Surrogate-model predictions for materials that may not exist (not calculations).

ML-HSE06 hybrid DFT run on KAl2F7 [Cmmm] finished: high-frequency dielectric constant = 1.91
ML-r2SCAN meta-GGA run on C9H6O8Pb2 [Pnnm] finished: high-frequency dielectric constant = 3.31
ML-HSE06 hybrid DFT run on SrGa2As2O7 [R32] finished: high-frequency dielectric constant = 2.95
ML-r2SCAN+U and HSE06 run on Li2PbNpO6 [R3] finished: high-frequency dielectric constant = 4.71
ML-r2SCAN meta-GGA run on Rb4SiSnSb4 [I4/mmm] finished: high-frequency dielectric constant = 6.77
ML-r2SCAN meta-GGA run on Sr2TlSbO6 [C2/m] finished: high-frequency dielectric constant = 4.61
ML-HSE06 hybrid DFT run on Li4SrN2 [I41/amd] finished: high-frequency dielectric constant = 4.92
ML-r2SCAN+U and HSE06 run on Na4PuMo4O16 [C2] finished: high-frequency dielectric constant = 3.21